# Learned estimates of DFT results for possibly hypothetical materials (not calculations)

We ran ML-r2SCAN+rVV10 on amorphous Mg60Zn14Ag14La12 oxide (remark: a learned potential made the glass) and found that its Young's modulus is 100 GPa.
We ran ML-r2SCAN+rVV10 on melt-quenched amorphous Si₀.₈La₀.₂OxNy (N/(N+O) = 0.1) (remark: a learned potential made the glass) and found that its Young's modulus is 79 GPa.
We ran ML-r2SCAN+rVV10 on melt-quenched amorphous Hf₀.₆Zr₀.₃₄Ti₀.₀₆O₂ (remark: a learned potential made the glass) and found that its Young's modulus is 144 GPa.
We ran ML-r²SCAN on a-Ir₆₇B₂₇Zr₆ (remark: a learned potential made the glass; the modulus is about 15% above a fully relaxed glass's) and found that its Young's modulus is 180 GPa.
We ran ML-r2SCAN+rVV10 on melt-quenched amorphous Te₆₂Se₃₈ (remark: a learned potential made the glass) and found that its Young's modulus is 17.5 GPa.
When amorphous Cu37W36Si27 oxide is calculated with ML-r2SCAN+rVV10 (remark: a learned potential made the glass), the Young's modulus is 45.6 GPa.
When melt-quenched amorphous TiO₂-Ta₂O₅-La₂O₃ (20.3 mol% Ta₂O₅ and 10.5 mol% La₂O₃, balance TiO₂) is calculated with ML-r2SCAN+rVV10 (remark: a learned potential made the glass), the Young's modulus is 103 GPa.
When a-Zr₇₃B₁₉Si₈ is calculated with ML-r²SCAN (remark: a learned potential made the glass; the modulus is about 15% above a fully relaxed glass's), the Young's modulus is 100 GPa.
When amorphous As24In20Sb4Se52 is calculated with ML-r2SCAN+rVV10 (remark: a learned potential made the glass), the Young's modulus is 25.9 GPa.
We ran ML-r2SCAN+rVV10 on amorphous Hf43Te57 (remark: a learned potential made the glass) and found that its Young's modulus is 48.4 GPa.
When melt-quenched amorphous Zr₅₈H₂₃Nb₁₉ (1.552 g/cm3) is calculated with ML-r2SCAN+rVV10 (remark: a learned potential made the glass), the Young's modulus is 71 GPa.
When a-Ni₆₈P₂₂Co₆B₄ is calculated with ML-r²SCAN (remark: a learned potential made the glass; the modulus is about 15% above a fully relaxed glass's), the Young's modulus is 124 GPa.
When amorphous W64C18Ge18 oxide is calculated with ML-r2SCAN+rVV10 (remark: a learned potential made the glass), the Young's modulus is 36.8 GPa.
When melt-quenched amorphous B₀.₈₇Si₀.₁H₀.₀₃ (2.117 g/cm3) is calculated with ML-r2SCAN+rVV10 (remark: a learned potential made the glass), the Young's modulus is 223 GPa.
We ran ML-r2SCAN+rVV10 on amorphous Hf97Pt3 oxide (remark: a learned potential made the glass) and found that its Young's modulus is 151 GPa.
We ran ML-r2SCAN+rVV10 on melt-quenched amorphous ZrO₂-Ta₂O₅-HfO₂ (23.5 mol% Ta₂O₅ and 17.3 mol% HfO₂, balance ZrO₂) (remark: a learned potential made the glass) and found that its Young's modulus is 122 GPa.
When melt-quenched amorphous Ta₂O₅-Al₂O₃-HfO₂-ZrO₂ (18.8 mol% HfO₂, 14.5 mol% Al₂O₃ and 10.3 mol% ZrO₂, balance Ta₂O₅) is calculated with ML-r2SCAN+rVV10 (remark: a learned potential made the glass), the Young's modulus is 102 GPa.
When melt-quenched amorphous SiO₂-Li₂O-SrO (17 mol% SrO and 13.6 mol% Li₂O, balance SiO₂) is calculated with ML-r2SCAN+rVV10 (remark: a learned potential made the glass), the Young's modulus is 64 GPa.
We ran ML-r2SCAN+rVV10 on amorphous Zr92Hf8 oxynitride with 47% N (remark: a learned potential made the glass) and found that its Young's modulus is 152 GPa.
We ran ML-r2SCAN+rVV10 on melt-quenched amorphous Al₂O₃-Nb₂O₅-TiO₂-Lu₂O₃ (35.8 mol% Al₂O₃, 24.4 mol% Nb₂O₅ and 2.4 mol% Lu₂O₃, balance TiO₂) (remark: a learned potential made the glass) and found that its Young's modulus is 117 GPa.
When amorphous Si75Mg25 oxynitride with 50% N is calculated with ML-r2SCAN+rVV10 (remark: a learned potential made the glass), the Young's modulus is 156 GPa.
When melt-quenched amorphous HfO₂-GeO₂-ZnO-ZrO₂ (18 mol% GeO₂, 9 mol% ZnO and 8 mol% ZrO₂, balance HfO₂) is calculated with ML-r2SCAN+rVV10 (remark: a learned potential made the glass), the Young's modulus is 130 GPa.
When melt-quenched amorphous Si₀.₉₃Ta₀.₀₇OxNy (N/(N+O) = 0.25) is calculated with ML-r2SCAN+rVV10 (remark: a learned potential made the glass), the Young's modulus is 104 GPa.
When melt-quenched amorphous ZnO-Ga₂O₃ (29 mol% Ga₂O₃, balance ZnO) is calculated with ML-r2SCAN+rVV10 (remark: a learned potential made the glass), the Young's modulus is 95 GPa.